Machine-learning estimates, not calculations

[surrogate r2SCAN+rVV10] RbLaSe2 (0001)/Cu2HgSiSe4 (010): work of separation = 0.24 J/m²
[surrogate r2SCAN+rVV10] P63mc ZnO(10-10) on I4/mmm Ca4Sb2O(001): work of separation = 1.23 J/m²
[surrogate r2SCAN+rVV10] Fm-3m ThSe(100) on Pnma SnSe(100) (remark: this method failed a lab check: work of separation): work of separation = 0.69 J/m²
[surrogate r2SCAN+rVV10] AlSb (110)/Cu2SnS3 (010): work of separation = 1 J/m²
[surrogate r2SCAN+rVV10] Rh (111)/GaAs (110) (remark: this method failed a lab check: work of separation): work of separation = 2.62 J/m²
[surrogate r2SCAN+rVV10] Pt3Ge2 (100)/ZrSe2 (0001) (remark: this method failed a lab check: work of separation): work of separation = 1.09 J/m²
[surrogate r2SCAN+rVV10] MgCN2 (01-12)/BAs (100): work of separation = 0.26 J/m²
[surrogate r2SCAN+rVV10] SrSn (010)/ThO2 (111) (remark: this method failed a lab check: work of separation): work of separation = 0.61 J/m²